Surrogate-model predictions

Formula & Theory & Remark & Work of separation [J/m²] \\
\hline
antifluorite sodium oxide (111) covered by monoclinic scandium disilicate (010) & ML-estimated r²SCAN+rVV10 & - & 1.5 \\
cobalt(0001) on α-MoB-structured tungsten monoboride (112) & ML-estimated r²SCAN+rVV10 & this method has passed no lab check, and failed one on pairs that react & 4.3 \\
Cu3Au-type NbIr3(110) covered by fcc copper(111) & ML-estimated r²SCAN+rVV10 & - & 4 \\
hexagonal LiPd(10-10) covered by tetragonal Pt3Ge(101) & ML-estimated r²SCAN+rVV10 & - & 3.1 \\
cadmium(0001) on anti-CdI2-structured tantalum hemicarbide (01−11) & ML-estimated r²SCAN+rVV10 & this method has passed no lab check, and failed one on pairs that react & 2 \\
hexagonal Ru7B3(0001) covered by rhombohedral Bi3Se4(0001) & ML-estimated r²SCAN+rVV10 & - & 2.8 \\
Im-3m Na(100) on P43212 ZnP2(001) & ML-estimated r²SCAN+rVV10 & this method failed a lab check: work of separation & 0.8 \\
Fm-3m PbTe(111) on F-43m ZnS(111)A & ML-estimated r²SCAN+rVV10 & - & 0.5 \\
Fm-3m Ca(110) on P21/c Ag2SiS3(001) & ML-estimated r²SCAN+rVV10 & this method failed a lab check: work of separation & 1.9 \\
Pnma PtGe(011) on Cmcm YSi(010) & ML-estimated r²SCAN+rVV10 & - & 2.1 \\
rock-salt nickel oxide (100) covered by orthorhombic barium zinc fluoride (110) & ML-estimated r²SCAN+rVV10 & - & 1 \\